Machine-learning estimates, not calculations

formula, method, remark, W_sep [J/m^2]
P6/mmm NbB2(0001) on Pnma TcP3(100), ML-predicted r2SCAN+rVV10, this method failed a lab check: work of separation, 5.07
orthorhombic Nb2C(201) deposited on enargite Cu3AsS4(010), ML-predicted r2SCAN+rVV10, this method failed a lab check: work of separation, 3.5
B2 HoMg(110) deposited on α-Ti2Se(010), ML-predicted r2SCAN+rVV10, -, 2.41
Pbam Pb3O4(110) on P21/c NdPO4(010), ML-predicted r2SCAN+rVV10, -, 0.53
hexagonal Ta2AlC(0001) deposited on trigonal SrMg2As2(0001), ML-predicted r2SCAN+rVV10, this method failed a lab check: work of separation, 2.14
monoclinic Ni3Sn4(001) deposited on pyrite-type PdAs2(100), ML-predicted r2SCAN+rVV10, -, 1.64
Pd(111) on Bi2O3(010), ML-predicted r2SCAN+rVV10, this method failed a lab check: a work of adhesion's change between two substrates, 1.03
tetragonal CoPt(100) deposited on cubic VN(100), ML-predicted r2SCAN+rVV10, -, 3.06
I4/mcm Ir3Si(101) on R-3 MgPdF6(11-20), ML-predicted r2SCAN+rVV10, this method failed a lab check: work of separation, 2.49
I41/amd YSi2(001) on F-43m GaN(110), ML-predicted r2SCAN+rVV10, this method failed a lab check: work of separation, 1.72
tetragonal Pd4Se(100) deposited on cubic NiMnSb(110), ML-predicted r2SCAN+rVV10, -, 3.21
β-ThCl4(100) deposited on trigonal Ag2BaS2(0001), ML-predicted r2SCAN+rVV10, -, 0.2
hexagonal Mg(10-10) deposited on rhombohedral Bi(0001), ML-predicted r2SCAN+rVV10, -, 0.69
P42/mnm V8N(100) on Pna21 BiInO3(100), ML-predicted r2SCAN+rVV10, this method failed a lab check: work of separation, 4.1
R-3m Ti8C5(01-12) on Pm-3m TmMg(100), ML-predicted r2SCAN+rVV10, -, 2.36
I4/m Ti5Te4(110) on R-3 BaSnF6(10-10), ML-predicted r2SCAN+rVV10, this method failed a lab check: work of separation, 0.44
CsCl-type YbPd(110) deposited on tetragonal Zr9S2(001), ML-predicted r2SCAN+rVV10, -, 2.75
hexagonal Ru(0001) deposited on orthorhombic HfSi2(021), ML-predicted r2SCAN+rVV10, -, 4.62
cubic AlAs(110) deposited on mullite-type Bi2Al4O9(010), ML-predicted r2SCAN+rVV10, -, 0.79
fcc Co(100) deposited on wurtz-stannite Cu2CdSiS4(010), ML-predicted r2SCAN+rVV10, this method failed a lab check: work of separation, 1.55
bcc Ta(110) deposited on hexagonal SrIn2P2(10-10), ML-predicted r2SCAN+rVV10, this method failed a lab check: work of separation, 2.14
hexagonal BN(0001) deposited on hexagonal BaAgSb(0001), ML-predicted r2SCAN+rVV10, -, 0.32
monoclinic Ni3Sn4(100) deposited on FeB-type ZrGe(110), ML-predicted r2SCAN+rVV10, -, 2.37
Pm-3m LuMg(110) on I4/m Hf5Te4(110), ML-predicted r2SCAN+rVV10, -, 1.67
CuPd(110) on TiO2(001) (brookite structure), ML-predicted r2SCAN+rVV10, this method failed a lab check: a work of adhesion's change between two substrates, 1.2
hexagonal Na3P(10-10) deposited on cubic CeO2(111), ML-predicted r2SCAN+rVV10, -, 0.62
cubic BaNbO3(110) deposited on rhombohedral InSe(0001), ML-predicted r2SCAN+rVV10, this method failed a lab check: work of separation, 0.43
I4/mcm Ta2Si(101) on I4/mmm TiAl3(001), ML-predicted r2SCAN+rVV10, -, 3.8
Bi(0001) on Al-terminated Ti2AlN(0001), ML-predicted r2SCAN+rVV10, "this method has passed no lab check, and failed one on pairs that react", 0.73
cubic Co2MnSi(110) deposited on hexagonal YB2(10-11), ML-predicted r2SCAN+rVV10, -, 2.88
Cmce KO(010) on Fm-3m K2O(110), ML-predicted r2SCAN+rVV10, -, 0.58
cubic TiN(100) deposited on trigonal Li2CeP2(0001), ML-predicted r2SCAN+rVV10, this method failed a lab check: work of separation, 0.78